Predictions of a model fitted to DFT for known or invented materials (not calculations).

[ML-r²SCAN] hexagonal TaN (space group P-6m2), pair of N_Ta and Ta_N antisite defects, charge: 0: energy cost of swapping two nearby atoms = 15.04 eV